# Output of a DFT surrogate for possibly hypothetical materials

Compound & Space group & Theory & Static dielectric constant κ \\
\hline
Cs2KGaF6 & R-3m & ML-r2SCAN & 7.1 \\
trigonal BaMgAs$_{4}$O$_{12}$ & No. 152 & ML-r2SCAN & 8.2 \\
Cu4MnFeO6 & Cm & ML-r2SCAN+U, with HSE06's ε∞ & 12.1 \\
monoclinic KLa$_{2}$NbO$_{6}$ & No. 14 & ML-HSE06 & 26.5 \\
trigonal BaLa$_{4}$Ti$_{4}$O$_{15}$ & No. 158 & ML-r2SCAN & 73 \\
Pb5Zr3Ti2O15 & Cmm2 & ML-r2SCANh & 73 \\
triclinic La$_{2}$Zn$_{2}$TeMo$_{3}$O$_{13}$ & No. 2 & ML-HSE06 & 13.6 \\
triclinic SrBrF$_{5}$ & No. 2 & ML-PBE0 & 6.44 \\
Zr4Sc3Nb3Sn2O22 & Cm & ML-HSE06 & 37.5 \\
rhombohedral ScBi$_{3}$Te$_{6}$ & No. 166 & ML-r2SCAN and r2SCAN+rVV10 & 44.5 \\
orthorhombic Gd$_{24}$P$_{2}$O$_{41}$ & No. 16 & ML-r2SCAN & 16.0 \\
rhombohedral Sc$_{3}$Ti$_{2}$InN$_{6}$O & No. 160 & ML-r2SCAN & 96 \\
rhombohedral LiPAuSe$_{2}$S & No. 166 & ML-r2SCAN & 11.1 \\
monoclinic Ba$_{5}$Ca$_{6}$Mg$_{3}$Sn$_{2}$O$_{18}$ & No. 4 & ML-r2SCAN & 17.9 \\
rhombohedral LiCuPO$_{4}$ & No. 146 & ML-r2SCAN+U and HSE06 & 6.20 \\
MgV3P2HO13 & Pmmn & ML-PBEsol+U & 9.7 \\
NaY2IrO6 & P21/c & ML-r2SCAN and HSE06 & 16.7 \\
rhombohedral NiSnF$_{6}$ & No. 148 & ML-r2SCAN+U and HSE06 & 4.86 \\
monoclinic Al$_{2}$Si$_{2}$O$_{7}$ & No. 11 & ML-r2SCAN & 6.27 \\
tetragonal SrPb(SeO$_{4}$)$_{2}$ & No. 82 & ML-r2SCAN & 22.2 \\
tetragonal Lu$_{6}$Si$_{4}$O$_{17}$ & No. 139 & ML-r2SCAN & 10.8 \\
Cs3MnF7 & P4/mbm & ML-r2SCAN+U and HSE06 & 7.8 \\
Rb2AgMnO4 & Fddd & ML-r2SCAN+U and HSE06 & 8.5 \\
MgY2O4 & Pnma & ML-r2SCAN & 16.6 \\
monoclinic CuVO$_{2}$ & No. 12 & ML-r2SCAN+U and HSE06 & 11.5 \\
hexagonal Ca$_{2}$Mg$_{2}$(CP$_{2}$)P$_{2}$ & No. 194 & ML-HSE06 & 13.1 \\
monoclinic Y$_{2}$Bi$_{4}$O$_{9}$ & No. 5 & ML-r2SCANh & 32.5 \\
orthorhombic C$_{6}$H$_{4}$CrErNO$_{6}$ & No. 19 & ML-HSE06 & 5.92 \\
rhombohedral NiTiO$_{3}$ & No. 148 & ML-r2SCAN+U, with HSE06's ε∞ & 18.0 \\
Bi3S4F & C2/m & ML-r2SCAN & 60.7 \\
monoclinic ZnC$_{4}$O$_{4}$·2H$_{2}$O & No. 15 & ML-r2SCAN & 5.01 \\
orthorhombic Nd$_{3}$InO$_{6}$ & No. 58 & ML-r2SCAN & 18.9 \\